# Machine-learning estimates for real and hypothetical materials (not first-principles results)

We ran ML-hybrid DFT (HSE06) on H20N6NiO14S4 (P-1) and found that its predicted energy band gap is 5.44 eV.

When ordered Hg0.5Zn0.5S (Cm) is calculated with ML-hybrid DFT (HSE06), the predicted energy band gap is 1.54 eV.

We ran ML-hybrid DFT (HSE06) on CoNi2OPt (P4/mmm) and found that its predicted energy band gap is 0.00 eV.

We ran ML-hybrid DFT (HSE06) on Bi8Ge3La5PSr15 (C222) and found that its predicted energy band gap is 0.44 eV.

We ran ML-PBE0 on Co16HfSi7O32 (Pm) and found that its predicted energy band gap is 4.07 eV.

We ran ML-hybrid DFT (HSE06) on HfSe4V (C2/m) and found that its predicted energy band gap is 0.00 eV.

When Si2Sn5Y4 (P2/m) is calculated with ML-hybrid DFT (HSE06), the predicted energy band gap is 0.00 eV.

When ClEuH2O2 (P21/m) is calculated with ML-hybrid DFT (HSE06), the predicted energy band gap is 2.83 eV.

We ran ML-hybrid DFT (HSE06) on I2Na8O8PdSe2 (I-43m) and found that its predicted energy band gap is 3.00 eV.

When Bi2SbY3 (P-3m1) is calculated with ML-hybrid DFT (HSE06), the predicted energy band gap is 0.00 eV.

We ran ML-HSE06 with spin-orbit coupling on Al2Bi2Pb (P-3m1) and found that its predicted energy band gap is 0.00 eV.

We ran ML-hybrid DFT (HSE06) on AtLi2Se3 (Immm) and found that its predicted energy band gap is 0.00 eV.

When Sr16FeHf7O32 (Pm) is calculated with ML-PBE0, the predicted energy band gap is 3.41 eV.

We ran ML-hybrid DFT (HSE06) on Ga4O12ScY3 (Ia-3) and found that its predicted energy band gap is 5.37 eV.

We ran ML-hybrid DFT (HSE06) on Ca2O4Pd (Imma) and found that its predicted energy band gap is 2.04 eV.

When FrO10Sb3Sr2 (P4/mmm) is calculated with ML-hybrid DFT (HSE06), the predicted energy band gap is 2.22 eV.

When Ba2Ge3NiPt4 (P-4m2) is calculated with ML-hybrid DFT (HSE06), the predicted energy band gap is 0.00 eV.

When RhPS4 (C2/c) is calculated with ML-hybrid DFT (HSE06), the predicted energy band gap is 2.01 eV.

We ran ML-hybrid DFT (HSE06) on Ge2PbRb2S6 (C2/c) and found that its predicted energy band gap is 3.10 eV.

We ran ML-hybrid DFT (HSE06) on Ga8H8Ir2S (P-1) and found that its predicted energy band gap is 1.71 eV.

When CuLa10S19W7 (P2/c) is calculated with ML-hybrid DFT (HSE06), the predicted energy band gap is 0.12 eV.

When Hf2N2Po (Immm) is calculated with ML-hybrid DFT (HSE06), the predicted energy band gap is 0.94 eV.

We ran ML-hybrid DFT (HSE06) on GaPaSn2O8 (I-4) and found that its predicted energy band gap is 3.90 eV.

When Cu2GeI14Li4Y2 (P-1) is calculated with ML-hybrid DFT (HSE06), the predicted energy band gap is 3.12 eV.